Estimated by a model fitted to DFT

With estimated HSE06, we obtain for C on O's site next to Sc on Al's site in alpha-Al2O3 (space group R-3c) (remark: shallow levels aren't counted) a transition level above valence band (0/-1) of 3.77 eV.
Calculations on N substituting for O as a nearest neighbour of a single C atom replacing O in rock-salt MgO with ML-HSE06 (remark: shallow levels aren't counted) yield an energy of the +2/+1 transition above the valence band top of 2.39 eV.
With ML-HSE06, we obtain for the B_Cd-Si_Te complex in zinc-blende CdTe (space group F-43m) (remark: shallow levels aren't counted) a transition level above valence band (+1/-1) of 0.44 eV.
Calculations on a complex of tellurium at an oxygen site and tungsten at a hafnium site in monoclinic HfO2 with ML-estimated HSE06 (remark: shallow levels aren't counted) yield a 0/-1 level relative to the VBM of 4.49 eV.